Machine-learning estimates, not calculations

Calculations on Cu3Al(001) deposited on MnTe(10-12) with ML-estimated r2SCAN+rVV10 (remark: this method failed a lab check: work of separation) yield a work of separation (WoS) of 1.49 J/m^2. With ML-estimated r2SCAN+rVV10, we obtain for WP2(021) deposited on Ir3Si(110) a work of separation (WoS) of 4.31 J/m^2. Calculations on Fm-3m PtSn2(110) on Pbam Ru5Si3(110) with ML-estimated r2SCAN+rVV10 yield a work of separation (WoS) of 2.69 J/m^2. With ML-estimated r2SCAN+rVV10, we obtain for cubic NbN(100) deposited on cubic HfO2(111) (remark: this method failed a lab check: work of separation) a work of separation (WoS) of 1.53 J/m^2. With ML-estimated r2SCAN+rVV10, we obtain for R-3m Pt3Te4(0001) on P4/mmm TiAlN2(001) [rock salt (100)] a work of separation (WoS) of 1.33 J/m^2. With ML-estimated r2SCAN+rVV10, we obtain for MgI2(0001) deposited on BaZrN2(001) a work of separation (WoS) of 0.29 J/m^2. Calculations on Sc5Si3(10-10) deposited on perovskite CaSnO3(001) with ML-estimated r2SCAN+rVV10 (remark: this method failed a lab check: work of separation) yield a work of separation (WoS) of 4.37 J/m^2. Calculations on P63/mmc Tc(0001) on Pm-3n Nb3Au(110) with ML-estimated r2SCAN+rVV10 yield a work of separation (WoS) of 4.91 J/m^2.